Rough figures, taken from calculations and perturbed at random

crystal, system, method, remark, result
bulk 2H-MoS2, complex of Ta substituting for Mo and a vacant S site at nearest-neighbour separation, approximate HSE06, at or just beyond a band edge in HSE06, transition level below conduction band (0/-1) 1.61 eV
4H-SiC, Ge on Si's site next to a vacancy of C, approximate HSE06, -, distance of the +1/0 level below the conduction band 1.26 eV